Neural-network predictions (not calculations):

With ML-DFT-r2SCAN, we obtain for monoclinic Ga4Ge9Bi3 (C2/m) a plasma frequency of 1.99 eV.
With ML-r2SCAN+rVV10, we obtain for cubic Ba9CuPt2Rh (Pm-3m) a plasma frequency of 2.18 eV.